Surrogate-model predictions

ML-estimated r2SCAN+rVV10 run on Hf(10-11)/BaZrO3(110) (remark: this method failed a lab check: work of separation) finished: work of separation = 2.2 J/m²
ML-estimated r2SCAN+rVV10 run on interface between RuAl(110) and WO3(−101) (remark: this method failed a lab check: a work of adhesion's change between two substrates) finished: work of separation = 1.1 J/m²
ML-estimated r2SCAN+rVV10 run on PtSn(10-11)/Re(10-10) finished: work of separation = 3.4 J/m²
ML-estimated r2SCAN+rVV10 run on Pd(110)/Pt3Si(10-1) finished: work of separation = 3.7 J/m²
ML-estimated r2SCAN+rVV10 run on interface between V(110) and NbSi2(0001) (remark: this method has passed no lab check, and failed one on pairs that react) finished: work of separation = 5.2 J/m²
ML-estimated r2SCAN+rVV10 run on Sr(111) on K-ended KMgF3(001) (cubic perovskite structure) (remark: this method failed a lab check: a work of adhesion's change between two substrates) finished: work of separation = 0.3 J/m²
ML-estimated r2SCAN+rVV10 run on Hf(0001)/Hf2N2S(0001) (remark: this method failed a lab check: work of separation) finished: work of separation = 3.2 J/m²
ML-estimated r2SCAN+rVV10 run on P6/mmm YB2(11-20) on I4/m Ba2CaWO6(110) (remark: this method failed a lab check: work of separation) finished: work of separation = 1.7 J/m²
ML-estimated r2SCAN+rVV10 run on I4/mmm TaNi2(001) on Fm-3m Pt(111) finished: work of separation = 4.7 J/m²
ML-estimated r2SCAN+rVV10 run on P-3m1 TiTe2(0001) on P63/mmc BN(0001) (remark: this method failed a lab check: work of separation) finished: work of separation = 0.3 J/m²
ML-estimated r2SCAN+rVV10 run on interface between CoAl(110) and AlPO4(10−12) (remark: this method failed a lab check: a work of adhesion's change between two substrates) finished: work of separation = 0.8 J/m²
ML-estimated r2SCAN+rVV10 run on La2O2Se(01-11)/SrZnF4(101) finished: work of separation = 1.2 J/m²